Estimates for ideal, clean interfaces

ML-r²SCAN+rVV10 predicts that HfRu(100) on ScVO4(101) (remark: this method failed a lab check: work of separation) has a W_sep of 3.4 J/m2.

ML-r²SCAN+rVV10 predicts that Fm-3m Li2Te(110) on R3m BaTiO3(11-20) has a W_sep of 0.8 J/m2.

ML-r²SCAN+rVV10 gives Ni2Si(100) on YNi2(110) a W_sep of 4.2 J/m2.

ML-r²SCAN+rVV10 gives Ba(110) on MgF2(101) (rutile structure) (remark: this method failed a lab check: a work of adhesion's change between two substrates) a W_sep of 0.6 J/m2.

ML-r²SCAN+rVV10 gives tetragonal HfO2(100) on rhombohedral Al2O3(01-12) a W_sep of 2 J/m2.

ML-r²SCAN+rVV10 predicts that MgAu(100) on PtSi(101) has a W_sep of 2.7 J/m2.

ML-r²SCAN+rVV10 gives La(001) on OsO2(110) (rutile structure) (remark: this method has passed no lab check, and failed one on pairs that react) a W_sep of 4.6 J/m2.

ML-r²SCAN+rVV10 gives AcH2(111) on monoclinic BiVO4(010) (remark: this method failed a lab check: work of separation) a W_sep of 1.9 J/m2.

ML-r²SCAN+rVV10 predicts that Sc(0001) on K-ended KMgF3(001) (cubic perovskite structure) (remark: this method failed a lab check: a work of adhesion's change between two substrates) has a W_sep of 0.6 J/m2.

ML-r²SCAN+rVV10 gives W5Si3(101) on MnPt(101) a W_sep of 3.7 J/m2.

ML-r²SCAN+rVV10 gives LaH2(111) on Ru5Si3(010) a W_sep of 2.6 J/m2.

ML-r²SCAN+rVV10 predicts that Zr(10-10) on AlGaN2(110) [wurtzite (10-10)] (remark: this method failed a lab check: work of separation) has a W_sep of 3.7 J/m2.